Estimated by a model fitted to DFT

crystal & theory & remark & work of separation [J/m²] \\
\hline
V₂C(010)/Ni₃B(001) stack & estimated r2SCAN+rVV10 & - & 5.48 \\
NiSi(001)/ZnSe(110) stack & estimated r2SCAN+rVV10 & this method failed a lab check: work of separation & 1 \\